Approximate values: calculated results with some random noise added.

The approximate r2SCAN with HSE06 band edges Schottky barrier Φ_p for a Be5Au contact on β-Ga2O3(100) (remark: this method failed its lab check) is about 4.0 eV.
In the approximate r2SCAN meta-GGA description of crystalline NiOs on amorphous HfO2 with 2 O/nm² between them (remark: a learned potential made the glass), the unrelaxed work of separation is 2.0 J m⁻².
In the case of N on Se's site next to a vacancy of Zn in zinc-blende ZnSe (F-43m) (remark: the host may rearrange around N_Se–v_Zn(+1); N_Se–v_Zn can rearrange into a lower defect), the charge-state transition level (+/2-) referenced to the VBM from approximate r2SCAN meta-GGA is about 0.5 eV.
Property: pairing energy (energy cost of separating the pair) for neutral defects; system: the complex formed by substitutional Sn on the In site and an As-site vacancy in CuAu-I ordered InGaAs2 (ordered alloy); approximate HSE06 hybrid DFT value: about 0.1 eV.
The predicted interfacial work of separation for Sr(001) on top of Ni2Si(101), using approximate r2SCAN+rVV10, is 2.19 J m⁻².
We consider cubic GaN(110) on a PbSe(110) substrate, for which the approximate r2SCAN+rVV10 with HSE06 band edges valence band offset (GaN relative to PbSe) is about -1.01 eV.
Within the approximate HSE06 hybrid DFT approximation, the pairing energy (energy cost of separating the pair) for neutral defects for the complex formed by substitutional Ca on the Y site and substitutional Zr on the Y site in cubic yttrium(III) oxide (#206) takes the value about 5.1 eV.
The approximate r2SCAN (Ansatz, unrelaxed, k points: 3) prediction for the change in electron Schottky barrier height of P substituting for Si in the film (site 24, 7 Ti and 2 Si neighbors) of the amorphous Ti0.50Si0.50/Si contact (wide sample 6) is about 0.1 eV.
Property: E_rel (lowest found at r = 3.56 Å, q = 0, zero at the nearest pair); system: the complex formed by substitutional Ge on the Al site and substitutional N on the O site in α-aluminium oxide (#167); approximate r2SCAN meta-GGA value: about 0.94 eV.
In the approximate r2SCAN+rVV10 with HSE06 band edges description of SnSe on PbI2 (remark: this method failed a lab check: barrier for holes), the valence band offset (PbI2 relative to SnSe) is -1.75 eV.
The table lists the approximate r2SCAN meta-GGA E_rel (lowest found at r = 4.62 Å, q = -2, zero at the nearest pair) for the complex formed by substitutional La on the Zr site and substitutional N on the O site in hafnium zirconate (HfZrO4) (#7, ordered alloy) as -0.04 eV.
